AgTa12As8O8 (R3m) was studied in ML-r2SCAN, where its estimated bandgap energy equals 0.00 eV.
PtCo3Mg3 (P63/m) was studied in ML-r2SCAN, where its estimated bandgap energy equals 0.00 eV.